# Output of a DFT surrogate

formula & space group & system & method & remark & (+/0) charge transition level above the VBM [eV] \\
\hline
La$_2$Cr$_4$Rh$_2$Pb$_2$I$_2$O$_{25}$ & C2/c & oxygen vacancy (V$_\text{O}$) & ML-r²SCAN with HSE06 band edges & further charges may be stable & 1.38 \\